Within ML-r2SCAN+rVV10 with HSE06 band edges, the Cd (0001)–orthorhombic perovskite-structured LaGaO₃ (120) interface is found to have a barrier height Φ_Bn of 2.04 eV.

The (01-12) surface of Zr6N (P-3m1) was studied in ML-DFT-r2SCAN, where its WF equals 3.50 eV.

Within ML-DFT-r2SCAN, InGa₂N₃ (Cmc2₁) is found to have a K_0 of 177 GPa.

Within ML-r2SCAN with HSE06 band edges, a C-on-N substitution in Ca₃Ga₂N₄ (C2/c) (remark: further charges may be stable) is found to have an acceptor ionization energy (0/-1) of 1.09 eV.

Within ML-r2SCAN+rVV10, two-layer TeCdAsCl (remark: this method failed a lab check) is found to have a work of separation of 0.302 J/m².

Ti₄Nb₃Fe₈O₁₅ (Amm2) was studied in ML-DFT-r2SCAN, where its r2SCAN plasma frequency equals 1.69 eV.

Zr₃₄Mo₂O₃₇ (Amm2) was studied in ML-DFT-r2SCAN, where its formation energy from the elements equals -2.87 eV atom⁻¹.

rhombohedral CuRhO₂ (101̄4) on rhombohedral TlBiS₂ (011̄2) was studied in ML-r2SCAN+rVV10 with HSE06 band edges, where its valence band offset E_v(CuRhO₂) − E_v(TlBiS₂) equals -0.54 eV.

Ca₂Co₂Cl (P6₃/mmc) was studied in ML-DFT-r2SCAN, where its K_0 equals 50.1 GPa.

Within ML-DFT-PBEsol, ordered Ba₂.₅Sr₁.₅MgCuSi (Pmmm) is found to have a predicted E_gap of 0.00 eV.

Within ML-r2SCAN+U, SrMgNiF₆ (P4₂nm) is found to have a predicted E_gap of 5.40 eV.

Within ML-DFT-r2SCAN, ScAuGa (P6̄m2) is found to have a formation energy from the elements of -0.81 eV atom⁻¹.